Throughout this document, values are a machine-learned model's estimates of what the named functional would produce, not calculations or measurements. Some random noise has been added.

The surrogate HSE06 value of the pair binding energy for the P-on-Ti substitution paired with substitutional Zn on the Ti site at nearest-neighbour distance in rutile TiO2 (remark: all defects neutral) is 3.65 eV.
This section concerns the 1NN complex of Si substituting for Ge with an extra Pd atom between lattice sites in germanium, whose binding energy (energy released when two neutral defects form a neutral pair) in surrogate HSE06 is 0.4 eV.
Note on the nearest-neighbour pair of the C monovacancy and interstitial Mo in 4H-SiC: pair dissociation energy (energy needed to split the neutral pair into isolated neutral defects) with surrogate HSE06 is 4.8 eV.
We consider quartz-type GeO2 containing an extra Fe atom between lattice sites and the Cl_i defect as nearest neighbours, for which the surrogate HSE06 pair stabilization energy (energy saved by combining two neutral defects into a neutral complex) is about 4.7 eV.
For reference, the surrogate r2SCAN+rVV10 work of separation (relaxed separated slabs minus the joined interface, per unit area, with the impurity on its preferred side) for the Nb(110)-on-ζ-Fe2N-type Mo2C(111) interface carrying 1.1e15 atoms/cm² of C (remark: this method has passed no lab check, and failed one on pairs that react) is 3.4 J/m².
Question: For the Cr-on-Zn substitution and N at an interstitial site on neighbouring sites in ZnTe (F-43m), what is the pair binding energy (energy of the isolated neutral defects minus that of the neutral pair) in surrogate HSE06? Answer: 4.2 eV.
For the separation energy per unit area (after relaxation, impurity kept on the side that minimizes the energy) for the interface between RuAl(110) and NbB(111) (CrB structure) containing B at 12.9 atoms per nm² (remark: this method has passed no lab check, and failed one on pairs that react), the surrogate r2SCAN+rVV10 value is about 4.1 J/m2.
Surrogate r2SCAN interfacial work of separation for the La(111)-on-W-ended tungsten carbide-type WC(0001) interface carrying Zr impurities at 1.1e15 cm⁻² (remark: not checked against measurements): 2.03 J/m².
With surrogate r2SCAN, the dopant segregation energy for a single Ag interstitial at an interface site in the Sb/Si(001) stack (remark: an idealized interface) is -2.86 eV.
The segregation energy (energy change on moving the dopant from inside the semiconductor to its most stable interface site) for the Ru interstitial at the junction of Ta2Ni and Si(001) (remark: an idealized interface), according to surrogate r2SCAN, is about -2.5 eV.
